Estimates for ideal, clean interfaces

AgScSe2 (10-12) [P-3m1]/KAgO (101) [I4/mmm] junction by ML-estimated r2SCAN+rVV10 → W_sep 0.39 J m⁻²